Task: estimate the ML-r²SCAN with HSE06 band edges result for a TaRh3 contact to Ge(111) (remark: this method failed a lab check).
Answer: electron barrier 0.65 eV

Task: estimate the ML-r²SCAN with HSE06 band edges result for a Nb3Sb contact to β-Ga2O3(100) (remark: this method failed a lab check).
Answer: electron barrier 0.42 eV

Q: What does ML-r²SCAN with HSE06 band edges give for a VNi2 contact to In2AsP(001) (remark: this method failed a lab check)?
A: The electron barrier is 0.02 eV.

Q: What does ML-r²SCAN with HSE06 band edges give for a PdBi2 contact to GaAs(110) (remark: this method failed a lab check)?
A: The electron barrier is 0.72 eV.

Task: estimate the ML-r²SCAN with HSE06 band edges result for YRh5 on 3C-SiC(110) (remark: this method failed a lab check).
Answer: electron barrier 0.61 eV

Q: What does ML-r²SCAN with HSE06 band edges give for a NbNi3 contact to Cd2SeTe(001) (remark: this method failed a lab check)?
A: The electron barrier is 0.11 eV.

Q: What does ML-r²SCAN with HSE06 band edges give for a LaPt5 contact to c-BN(110) (remark: this method failed a lab check)?
A: The electron barrier is 2.63 eV.

Q: What does ML-r²SCAN with HSE06 band edges give for a NiZn contact to Si(110), with La segregation (remark: this method failed a lab check)?
A: The electron barrier is 0.39 eV.